Estimated by a model fitted to DFT

Compound	Functional	Remark	Work of separation [J/m²]
Cd(0001) on IrO2(100) (rutile structure)	ML-estimated r²SCAN+rVV10	this method has passed no lab check, and failed one on pairs that react	1.81
P63/mmc CaIn2P2(0001) covered by Pnnm Ti2Se(100)	ML-estimated r²SCAN+rVV10	this method failed a lab check: work of separation	2.02
Fm-3m Rh(100) covered by Pmmn Cu3Ge(001)	ML-estimated r²SCAN+rVV10	-	4.15
Na(110) on TiB(101) (FeB structure)	ML-estimated r²SCAN+rVV10	this method has passed no lab check, and failed one on pairs that react	1.34
P4/nmm ZrSiS(001) on P6422 TaSi2(10-11)	ML-estimated r²SCAN+rVV10	-	1.09
P-1 HfZrO4(001) [baddeleyite (001)] covered by Im-3m Ta(100)	ML-estimated r²SCAN+rVV10	this method failed a lab check: work of separation	2.41
Im-3m Na(110) on P63/mmc PtSn(10-11)	ML-estimated r²SCAN+rVV10	-	1.83
Fm-3m SnF3(100) covered by F-43m CuI(100)	ML-estimated r²SCAN+rVV10	-	0.39
Pnna BiTaO4(010) covered by Fddd TiGe2(010)	ML-estimated r²SCAN+rVV10	this method failed a lab check: work of separation	0.55
P63/mmc Mo2GaC(0001) on P6/mmm ThIr5(0001)	ML-estimated r²SCAN+rVV10	-	6.24
Fm-3m BaTe(100) covered by F-43m LiZnN(100)	ML-estimated r²SCAN+rVV10	-	0.74
I-42d MgGeAs2(001) covered by F-43m InAs(100)	ML-estimated r²SCAN+rVV10	-	2.86
C2/m As2Te3(100) covered by R-3m HgIn(10-14)	ML-estimated r²SCAN+rVV10	this method failed a lab check: work of separation	0.63
R-3c AlF3(11-20) covered by Pnma Pt3Ge2(100)	ML-estimated r²SCAN+rVV10	this method failed a lab check: work of separation	0.39
Im-3m W(110) covered by Fm-3m La(100)	ML-estimated r²SCAN+rVV10	-	3
R-3m KLaTe2(0001) covered by P-6m2 MoP(10-11)	ML-estimated r²SCAN+rVV10	this method failed a lab check: work of separation	0.33
Fm-3m Co2FeSi(111) on Pm-3m YAg(111)	ML-estimated r²SCAN+rVV10	-	3.86
P42/mnm Ti2N(110) on Pnnm CaBr2(100)	ML-estimated r²SCAN+rVV10	this method failed a lab check: work of separation	0.83
Pm-3n V3Si(100) covered by P63/mmc Be(10-11)	ML-estimated r²SCAN+rVV10	-	3.49
I-42m Cu2CdSnTe4(101) covered by Im-3m Ta(110)	ML-estimated r²SCAN+rVV10	this method failed a lab check: work of separation	2.58
I4/mmm Li2CN2(100) covered by P63/mmc Co(0001)	ML-estimated r²SCAN+rVV10	this method failed a lab check: work of separation	0.62
P63/mmc MoSe2(0001) covered by Fm-3m YSb(100)	ML-estimated r²SCAN+rVV10	this method failed a lab check: work of separation	0.34
P63/mmc Tc(0001) covered by Pnma Co2Si(100)	ML-estimated r²SCAN+rVV10	-	4.93
Cmcm YGe(001) covered by I4/mmm MoSi2(110)	ML-estimated r²SCAN+rVV10	-	2.31
P4/mmm MnGa(001) covered by I4/mcm Zr2Ni(211)	ML-estimated r²SCAN+rVV10	-	3.81
Fm-3m LaS(100) covered by P63/mmc NiSb(10-10)	ML-estimated r²SCAN+rVV10	-	1.29
R-3m PdCoO2(01-15) covered by P63/mcm Y5Ge3(0001)	ML-estimated r²SCAN+rVV10	-	4
Fm-3m LiBr(100) covered by P4/mmm TaRu(111)	ML-estimated r²SCAN+rVV10	this method failed a lab check: work of separation	0.87
P213 CoSi(110) on Fd-3m YRh2(110)	ML-estimated r²SCAN+rVV10	-	3.89
P-3m1 NiTe2(0001) covered by Fm-3m HfC(100)	ML-estimated r²SCAN+rVV10	-	0.95
W2C(111)/In(101) interface	ML-estimated r²SCAN+rVV10	this method has passed no lab check, and failed one on pairs that react	2.35
MgCO3(10−14)/Mo(110) interface	ML-estimated r²SCAN+rVV10	this method failed a lab check: a work of adhesion's change between two substrates	0.75